Surrogate-model predictions

When tetragonal Ir₃Si(101) deposited on tetragonal IrO₂(110) is calculated with ML-predicted r2SCAN+rVV10, the work of separation is 2.47 J/m². We ran ML-predicted r2SCAN+rVV10 on cubic Nb₃Pt(111) deposited on tetragonal TiAl₃(001) and found that its work of separation is 3.74 J/m². We ran ML-predicted r2SCAN+rVV10 on Fm-3m Rb2S(110) on F-43m ZnS(110) and found that its work of separation is 0.68 J/m². We ran ML-predicted r2SCAN+rVV10 on I4/mcm Ta2B(101) on Fm-3m Ag(100) and found that its work of separation is 2.94 J/m².